Approximate values from a learned model for materials that may not exist:

Calculations on Rb9In4As7 (space group P-1) with ML-r2SCAN yield a predicted band gap of 0.8 eV.
With ML-r²SCAN with HSE06 band edges, we obtain for the Si self-interstitial (Si_i) in In2SiSe (space group I-42d) (remark: further charges may be stable) a transition level above valence band (0/-1) of 1.1 eV.
With ML-r²SCAN+rVV10 with HSE06 band edges, we obtain for a film of Ti5Si3 (10-10) (P63/mcm) on BiVO4 (010) (C2/c) (remark: this method failed a lab check) an electron barrier of 0.3 eV.
With ML-r2SCAN, we obtain for BaSm6Ge3O17 (space group Pnma) a hole mass of 7 m_e.
With ML-r²SCAN+rVV10, we obtain for the IrO2 (110)/Bi (0001) interface (remark: this method failed a lab check) a work of separation of 1.6 J/m².
With ML-r2SCAN, we obtain for Ag2Au8In (space group C2/m) a predicted band gap of 0.0 eV.
Calculations on ScO2 (space group P42/mnm) with ML-r2SCAN yield a mean linear thermal expansion at 300 K of 5 ppm/K.
Calculations on Sn0.63Ta0.21Ga0.16O2.025 glass with ML-r²SCAN+rVV10 (remark: a learned potential made the glass) yield a Young's modulus of 121 GPa.
With ML-r2SCAN, we obtain for Bi in dilute solid solution in bcc W a heat of solution from its element of 4.0 eV.
Calculations on Ca2InSiIr2 (space group Immm) with ML-r2SCAN yield a shear modulus of 39 GPa.
With ML-r2SCAN, we obtain for Hf3ZrC3N (space group R3m) a phonon-limited resistivity at 300 K of 13 μΩ cm.
With ML-r²SCAN+rVV10 with HSE06 band edges, we obtain for a film of TiAlN2 (001) (P4/mmm) [rock salt (100)] on Mg3Nb6O11 (01-12) (P-3m1) (remark: this method failed a lab check) an electron barrier of 0.5 eV.
Calculations on Ni3Te4P4PtW (space group R3m) with ML-r²SCAN+rVV10 yield a bulk modulus of 75 GPa.
Calculations on SrGeRuO5 (space group C2/c) with ML-r²SCAN+U yield a hole mass of 2.1 m_e.
With ML-r²SCAN+rVV10, we obtain for C20H20N10NiO2S4 (space group P-1) a mean electron mass of 9 m_e.
Calculations on Ti8O13 (space group R-3) with ML-r2SCAN yield a mean lattice thermal conductivity with one isotope of each element at 300 K by the Boltzmann equation in r2SCAN of 3.1 W/(m K).
Calculations on Cd2Zn3Se5 (space group I-4m2) (at T = 300 K) with ML-r2SCAN yield an isotopically pure lattice thermal conductivity of 6 W/(m K).
With ML-r²SCAN+rVV10, we obtain for a (110)-oriented Pt3Ga4 surface (space group C2/m) a work function of 4.5 eV.
Calculations on CuTe on InAlP2(001) with ML-r2SCAN yield an interface energy of 0.4 J/m².
With ML-r2SCAN, we obtain for Ba2YHf7Os8Pt (space group P4mm) a shear modulus of 57 GPa.
With ML-r2SCAN, we obtain for the Mo3Si–BeTe (001) interface an interface energy of 1.8 J/m².
Calculations on a Se vacancy defect (Va_Se) in Cs4VSe4 (space group P-421c) (in the growth regime where the defect forms most readily) with ML-r²SCAN+rVV10 with HSE06 band edges (remark: further charges may be stable) yield a formation energy with Fermi level in mid gap of 1.2 eV.
Calculations on Pd3Sn2 (space group Cmcm) with ML-r²SCAN+rVV10 yield a shear modulus of 41 GPa.
Calculations on the HfO2/crystalline ScAlC2 interface with ML-r2SCAN (remark: a learned potential made the glass) yield a unrelaxed work of separation of 3.4 J/m².